Neural-network predictions for known or invented materials (not simulated directly).

Formula & Space group & Case & Method & Result \\
\hline
CaHf2Zr3Si4Mo2 & P4/mmm & - & ML-r2SCAN & reflectance at 450 nm 49 % \\
rhombohedral ordered Mg$_{0.25}$Zn$_{0.75}$Rh & R$\bar{3}$m & - & ML-r2SCAN & localized surface plasmon resonance quality factor −ε$_1$/ε$_2$ at 633 nm 0.2 \\
monoclinic HgCrSeO$_6$ & C2 & at 300 K & ML-r2SCAN & κ$_L$ at 100 nm grain size 3.3 W/(m K) \\
ZnGaON & Pca21 & - & ML-r2SCAN & phonon free energy F$_{ph}$(298 K) 42 meV/atom \\